Fm-3m VN(100) on R-3m CsPrS2(10-14) was studied in ML-r2SCAN+rVV10 with HSE06 band edges (remark: this method failed a lab check; 4f levels left out), where its n-type SBH equals 0.76 eV.

Within ML-r2SCAN+rVV10 with HSE06 band edges, Cmcm YGe3(010) on C2/m Lu2Si2O7(110) (remark: this method failed a lab check) is found to have an n-type SBH of 1.18 eV.

I41md TaAs(001) on P-4m2 CdZnTe2(100) [zincblende (110)] was studied in ML-r2SCAN+rVV10 with HSE06 band edges (remark: this method failed a lab check), where its n-type SBH equals 0.49 eV.

Within ML-r2SCAN+rVV10 with HSE06 band edges, a tetragonal TaO$_2$(110)/hexagonal WSe$_2$(0001) stack (remark: this method failed a lab check) is found to have an n-type SBH of 0.50 eV.